All results below come from a machine-learned surrogate that estimates what the named method would give; none is a calculation or measurement. Some random noise has been added.

Method: ML-predicted HSE06; property: neutral complex binding energy; structure: the first-neighbour pair formed by substitutional Ge on the Hf site and a single Au atom replacing Zr in HfZrO4; value: 0.6 eV.
Entry for interstitial H at the junction of Pt3Si and SiGe(001) (remark: an idealized interface): ML-predicted r2SCAN bulk-to-interface transfer energy (dopant energy at the best interface site minus that in the semiconductor) = -1.2 eV.
Within ML-predicted r2SCAN, the segregation energy per dopant atom for the Ru_i defect at the interface between Nb3Rh and Si(001) (remark: an idealized interface) comes to -2.01 eV.
Method: ML-predicted HSE06; property: pair binding strength (energy by which the neutral pair lies below its separate neutral constituents); structure: a pair of adjacent defects in SiC (F-43m) comprising substitutional Sc on the Si site and Ag on the Si sublattice; value: 0.2 eV.
In the ML-predicted HSE06 description of one Pt atom in place of a host Ge atom and Bi occupying one Ge site on neighbouring sites in SiGe (F-43m), the pair dissociation energy (energy needed to split the neutral pair into isolated neutral defects) is 1.4 eV.
